# Approximate values from a learned model for known or invented materials (not first-principles results)

[ML-HSE06] tetragonal Ca4Mn2Bi2H6O5 in P4/mnc, tetragonal: estimated band gap = 1.03 eV
[ML-HSE06] triclinic C24H16Cl2CuN2O4 in P-1, triclinic: estimated band gap = 3.00 eV
[ML-HSE06] Li3NpPu2Se6 in P63mc: estimated band gap = 1.62 eV
[ML-HSE06] triclinic Fr2KI3 in P1, triclinic: estimated band gap = 4.57 eV
[ML-HSE06] monoclinic TiRu3P4 in Pm, monoclinic: estimated band gap = 0.00 eV
[ML-HSE06] orthorhombic Ag2BiF6 in Pmn2_1, orthorhombic: estimated band gap = 0.09 eV
[ML-HSE06] tetragonal Cd5OSe4 in I-4m2, tetragonal: estimated band gap = 1.08 eV
[ML-HSE06+D3] monoclinic Cd7(SH)S6Cl in P2_1/m, monoclinic: estimated band gap = 2.40 eV
[ML-GW (G₀W₀@r²SCAN)] trigonal Zn2SiS2 in P3m1, trigonal: estimated band gap = 1.78 eV
[ML-HSE06] trigonal KZnGaP2 in P3m1, trigonal: estimated band gap = 1.02 eV
[ML-HSE06] Na3TaSe2S2 in F-43m: estimated band gap = 3.57 eV
[ML-HSE06] Na2Pd(NO3)4 in Pca21: estimated band gap = 3.94 eV
[ML-HSE06] triclinic RbNb2Cl11 in P-1, triclinic: estimated band gap = 3.26 eV
[ML-HSE06] cubic cesium aluminate (CsAlO2) in Pm-3m, cubic: estimated band gap = 5.69 eV
[ML-HSE06] La2Y3Cu3Bi4Te15 in Pmn21: estimated band gap = 0.92 eV
[ML-HSE06] triclinic Sr2Ca2P2O in P-1, triclinic: estimated band gap = 2.11 eV